Estimates, from a fitted model

Columns: ML-estimated volume per atom [Å³ per atom]; ML-estimated thermal conductivity k [W/(m K)]; ML-estimated compression modulus [gigapascals]; ML-estimated melting temperature T_m [K]; ML-estimated Vickers hardness H_V [GPa]
SmH2BrO2, 13.36, 1.55, 54, 983, 2.23
PtCs2C4N4, 22.8, 1.71, 16.2, 706, 1.91
Ga2Sr2BaTe6, 34.4, 0.59, 27.3, 1200, 1.84
Ni7Sm2B3, 12.19, 21.5, 161, 1539, 8.9
HgBP5H2Cl, 18.27, 1.80, 28.4, 696, 3.39
Fe2MnLaO6, 11.18, 3.78, 155, 1708, 8.7
ordered NaGe0.5Sn0.5S2 (I-42m, #121), 23.4, 1.01, 29.3, 947, 1.62
EuCu3O5.94Se0.06H6Br3, 13.23, 2.09, 36.2, 766, 2.69
PbAlMnF7, 13.11, 1.21, 62, 1036, 2.84
Na5C7IBrNO2, 18.36, 1.49, 21.8, 825, 1.86
ZrFeH5C6Cl4O2, 16.07, 2.29, 12.8, 589, 2.28
BaNa2GeO4, 15.10, 2.27, 67, 1620, 3.84
Co9Ca2O14, 9.58, 5.7, 191, 1730, 10.7
Cd0.96Mg0.04 (P63/mmc, #194), 21.7, 65, 46.1, 590, 0.56
Cd3Se2Br2, 28.3, 0.85, 27.6, 1004, 0.75
CaSnPt2, 19.49, 29.6, 116, 1651, 3.81